A fitted model's guesses for known or invented materials.

CaGa2TeS3 (P-1, triclinic) / ML-HSE / ion-clamped dielectric constant: 5.6
gadolinium pyrosilicate (P21/c, monoclinic) / ML-HSE / ion-clamped dielectric constant: 3.1
Sr3Ti2O7 (Cmcm) / ML-HSE / ion-clamped dielectric constant: 4.5
Bi3Te2As3S13 (P-1, triclinic) / ML-HSE / ion-clamped dielectric constant: 9
TbTcS3 (Pnma, orthorhombic) / ML-HSE / ion-clamped dielectric constant: 12
ordered CaSe0.25S0.75 (R3m, rhombohedral) / ML-r²SCAN / ε∞ (r2SCAN): 3.4
Sr2ZrTi(BO3)4 (R-3) / ML-HSE06, on the structure from r2SCAN / optical dielectric constant ε∞ calculated with HSE06: 3.3
ErNbO4 (P2/c) / ML-r²SCAN / ion-clamped dielectric constant: 4.7